Formula	Space group	Method	Remark	Result
BL PbBi2Te2S2	-	ML-r²SCAN+rVV10	this method failed a lab check	ideal work of separation 0.29 J/m^2
Nb3Ir on SiGe(001)	-	ML-r²SCAN with HSE06 band edges	this method failed a lab check	n-SBH 0.6 eV
AgCaScSe3	P21/m, #11	ML-r²SCAN+rVV10	without LO-TO splitting	highest phonon wavenumber at q = 0 (without LO–TO splitting) 259 cm-1
BaZrN2(001)/TiPtSn(100) heterojunction	-	ML-r²SCAN+rVV10 with HSE06 band edges	-	valence band offset ΔEv (positive if lower in TiPtSn) -0.5 eV